However they are worded, all statements below give machine-learned estimates of the named method's results, not calculations or measurements. Some random noise has been added.

We consider Zn on Ga's site next to interstitial vanadium in zinc-blende GaSb (F-43m), for which the surrogate hybrid DFT (HSE06) binding energy (positive if they attract) (between neutral defects) is about 1.1 eV.
Method: surrogate r2SCAN+rVV10; property: relaxed interfacial work of separation; structure: Fe (110)/NaCl (110) with Cl at 0.17 monolayer coverage between film and substrate (remark: this method failed a lab check: a work of adhesion's change between two substrates); value: about 0.4 J m-2.
In the case of the S interstitial where PtSi meets Ge (110) (remark: an idealized interface), the bulk-to-interface transfer energy (dopant energy at the best interface site minus that in the semiconductor) from surrogate DFT (r2SCAN) is -1.3 eV.
Density functional theory with surrogate hybrid DFT (HSE06) puts the binding energy of the complex (neutral defects, energy cost of separating the pair) for Cd on Ge's site next to interstitial B in diamond-cubic Ge (Fd-3m) at about 1.0 eV.
Within surrogate DFT (r2SCAN), the interface segregation energy (referenced to the dopant inside the semiconductor, negative if the best interface site attracts it) for the La2Ni3/Si (110) heterointerface hosting the Ru_i defect (remark: an idealized interface) comes to -2.1 eV.
Estimated segregation energy per dopant atom for Zn on the Si sublattice at an interface site in the Er5Si3 (Mn5Si3 type)/Si (111) stack (remark: an idealized interface) (surrogate DFT (r2SCAN)): about -1.82 eV.
Evaluating the Eb for neutral defects (energy cost of separating the pair) for a bismuth–copper defect pair (Bi_Ge–Cu_i) in zincblende Si0.5Ge0.5 (ordered mixed crystal) with surrogate hybrid DFT (HSE06) gives 0.07 eV.
In the surrogate hybrid DFT (HSE06) description of Se substituting for Si neighboring C substituting for Si in zinc-blende Si0.5Ge0.5 (long-range-ordered alloy), the binding energy (positive if they attract) (between neutral defects) is about 0.4 eV.
Note on polar orthorhombic hafnia-structured HfO2 (210) coated with Nb (110), with B at a dose of 6.1e14 cm^-2 at the boundary (remark: not checked against measurements): work of separation (relaxed separated slabs minus the joined interface, per unit area, with the impurity on its preferred side) with surrogate DFT (r2SCAN) is 1.6 J m-2.
Density functional theory with surrogate hybrid DFT (HSE06) puts the E$_{b}$ for neutral pair from neutral constituents (energy cost of separating the pair) for a complex of a substitutional hafnium impurity at the tungsten site and interstitial manganese in tungstenite (WS$_{2}$) (P6$_{3}$/mmc, No. 194) at 1.5 eV.
For a system consisting of an antimony–chlorine defect pair (Sb(P)–Cl(P)) in InP, the surrogate hybrid DFT (HSE06) binding energy Eb (neutral defects, > 0 is attractive) is 0.6 eV.
